The point defect V_Tl in TlAlI4 (P2_1/c) was studied in ML-r²SCAN+rVV10 with HSE06 band edges (remark: further charges may be stable), where its (1+/0) defect level below the bottom of the conduction band equals 3.59 eV.